Estimated by a model fitted to DFT

Os(0001)/Y₅Ge₃(0001) stack
functional: surrogate r2SCAN+rVV10
ideal work of separation: 3.63 J m⁻²

Hf₃Si₂(110)/YOF(0001) stack
functional: surrogate r2SCAN+rVV10
remark: this method failed a lab check: work of separation
ideal work of separation: 1.28 J m⁻²

P63mc CdBr2(0001) on Cmc21 Al4CO4(110)
functional: surrogate r2SCAN+rVV10
ideal work of separation: 0.23 J m⁻²

MoSi₂(001)/Ta₅B₆(010) stack
functional: surrogate r2SCAN+rVV10
ideal work of separation: 4.15 J m⁻²

Mg(0001) on PbWO4(101) (scheelite structure)
functional: surrogate r2SCAN+rVV10
remark: this method failed a lab check: a work of adhesion's change between two substrates
ideal work of separation: 0.55 J m⁻²

ScPd₃(100)/tetragonal YSi₂(001) stack
functional: surrogate r2SCAN+rVV10
ideal work of separation: 4.56 J m⁻²

Tl(0001)/V₂C(111) (ζ-Fe2N type) stack
functional: surrogate r2SCAN+rVV10
remark: this method has passed no lab check, and failed one on pairs that react
ideal work of separation: 1.87 J m⁻²

ScGe(001)/Tm(101̄0) stack
functional: surrogate r2SCAN+rVV10
ideal work of separation: 2.34 J m⁻²